Machine-learning estimates, not calculations

| Formula | Case | Theory | Remark | Transition level above valence band (+5/+3) [eV] |
|---|---|---|---|---|
| m-hafnium dioxide | $\mathrm{As_{O}}$-$\mathrm{O_{i}}$ pair | ML-HSE | shallow levels aren't counted | 1.23 |